Estimates, from a fitted model

# ML-estimated ionization energy [eV]
InB3SbAs3 is 5.21
Mg2GeS4 is 7.06
Nd2Se3S6 is 5.86
Sr3Al2P4 (Pnnm) is 4.32
SrMg2As2 is 4.35
Bi2Ge3I15Rb3 is 5.89
selenium(II) bromide is 6.73
Ca5Ge0.09Si2.91O12F is 6.91